# Values estimated by a neural network (not first-principles results)

ML-r2SCAN+rVV10 shifted to the HSE06 gap predicts that InAsSeS3 in P1 has an efficiency of an ideal solar cell 0.5 μm thick by direct absorption of 6.6 %. ML-DFT (r2SCAN) gives In4Ni2Y3 in C2/m a sunlight absorbed by an opaque piece of 44.7 %. ML-DFT (r2SCAN) gives Al8Ta in I4/mmm an interband ε2 (0.75 eV) of 100. ML-DFT (r2SCAN) predicts that Sn4Ag4La3 in Immm has an elastic constant (C66) of 51.1 GPa.